Q: What does ML-r2SCAN with HSE06 band edges give for V$_\text{Ag}$ in Cd$_2$Ga$_2$Si$_2$Ag$_4$Te$_8$Se$_5$ in I$\bar{4}$, tetragonal (in the growth that favours it most) (remark: further charges may be stable)?
A: The formation energy for E$_F$ in the middle of the band gap is 0.1 eV.

Task: estimate the ML-r2SCAN with HSE06 band edges result for V$_\text{O}$ in Ba$_4$W$_3$TeO$_{16}$ in P$\bar{4}$, tetragonal (in the growth that favours it most) (remark: further charges may be stable).
Answer: formation energy for E$_F$ in the middle of the band gap 1.3 eV